ML-r2SCAN+rVV10 predicts that Fm-3m Na2Se(111) on R-3m Sr2NI(11-20), fit 2 (remark: this method failed a lab check) has a work of separation of 0.48 J/m².
ML-r2SCAN+rVV10 predicts that Cmcm DyCl3(001) on P6/mmm TiB2(10-11) (remark: this method failed a lab check) has a work of separation of 0.46 J/m².
ML-r2SCAN+rVV10 gives TaSe2S [Cmcm] an estimated band gap of 0.00 eV.
ML-HSE06 gives interstitial S in AuS [Imma] (remark: further charges may be stable) a transition level above valence band (+1/0) of 0.33 eV.
ML-r2SCAN and r2SCAN+rVV10 gives BaAg2Ge4RuS9 [Cc] a static dielectric constant of 12.8.
ML-r2SCAN predicts that Tl5LaS4 [C2/m] has a bulk modulus of 19.3 GPa.
ML-r2SCAN+rVV10 predicts that C11H8Cl2N2OZr [C2/c] has a hole mass of 5.8 m_e.
ML-HSE06 predicts that amorphous Al49Si29Ta22 oxide (remark: a learned potential made the glass) has an estimated gap with tail states of 5.03 eV.
ML-r2SCAN gives Tm on InAlP2(110) an interface energy of -3.02 J/m².
ML-r2SCAN gives Mg4HfN4(100) surface [I-4] a surface energy of 1.68 J/m².
ML-r2SCAN predicts that Cu2AuSi [Pnma] has a formation energy of 0.00 eV per atom.
ML-r2SCAN predicts that Fe2SeBr2 [C2] has an estimated band gap of 0.79 eV.
ML-r2SCAN+rVV10 gives the ML BiOBr/Sn (101) interface a unrelaxed work of separation of 0.26 J/m².
ML-r2SCAN gives Hf3ZrMo4C6 [C2/m] an estimated band gap of 0.00 eV.
ML-PBE0 predicts that KLuZnCl6 [Pnma] has a formation energy of -2.04 eV per atom.
ML-r2SCAN gives Rh2ZnMg [Fm-3m] a plasma frequency of 7.21 eV.
ML-r2SCAN+rVV10 predicts that Zn5In2Te8 [I-4m2] (remark: without LO-TO splitting) has a highest zone-center phonon of 202 cm⁻¹.
ML-r2SCAN+rVV10 predicts that Sr2La4Sb3N2 [I4/mmm] has a formation energy of -1.40 eV per atom.
ML-r2SCAN with HSE06 band edges predicts that Zr3Ir on 3C-SiC(001) (remark: this method failed a lab check) has an electron barrier of 0.34 eV.
ML-r2SCAN gives Ni–Fe–Y–Si metallic glass (57 at.% Ni, 28 at.% Fe, 11 at.% Y and 4 at.% Si) (remark: a learned potential made the glass) a formation energy of -0.10 eV/atom.
ML-r2SCAN+rVV10 gives a-Al–Te–Se–S (37 at.% Al, 34 at.% Te, 23 at.% Se and 6 at.% S) (remark: a learned potential made the glass) a formation energy of -0.57 eV/atom.
ML-r2SCAN+U predicts that AgNiIrO4 [Imma] has a formation energy of -0.83 eV per atom.
ML-r2SCAN+rVV10 with HSE06 band edges predicts that CuZn(110) on LaScO3(010) (orthorhombic perovskite structure) has an electron barrier of 3.01 eV.
ML-r2SCAN predicts that MgBe on amorphous ZrO2 (remark: a learned potential made the glass) has a unrelaxed work of separation of 2.39 J/m².
ML-r2SCAN with HSE06 band edges predicts that an oxygen vacancy defect (VO) in NaSbO2Cl2 [P21] (in the growth regime where the defect forms most readily) (remark: further charges may be stable) has a formation energy with Fermi level in mid gap of 0.80 eV.
ML-r2SCAN+rVV10 with HSE06 band edges gives orthorhombic Ca2SnO4 (010)/rock-salt NiO (100) a valence offset (film less substrate) of -1.26 eV.
ML-HSE06 on a learned potential's paths gives oxygen diffusion via vacancies in Ca2Ge3O8 [R-3m] (ion charge: -2, path: the easiest) a migration barrier of 0.88 eV.
ML-r2SCAN+rVV10 with HSE06 band edges gives orthorhombic LaFeO3 (100)/monoclinic TaON (100) a valence offset (film less substrate) of -0.39 eV.
ML-r2SCAN with HSE06's shift predicts that amorphous Si55Ca45 oxide (remark: a learned potential made the glass; this method failed a lab check) has an estimated Tauc gap of 6.39 eV.
ML-r2SCAN with HSE06 band edges predicts that LaTe on top of Ga2AsP (001) (remark: this method failed a lab check) has an electron barrier of 1.04 eV.
ML-r2SCAN+rVV10 predicts that cubic ZrC (100)/tetragonal GeO2 (110) (remark: this method failed a lab check) has a work of separation of 1.10 J/m².
ML-r2SCAN+rVV10 with HSE06 band edges gives Fd-3m TiW(110) [bcc (110)] on Fm-3m K2Se(111) (remark: this method failed a lab check) an electron barrier of 0.27 eV.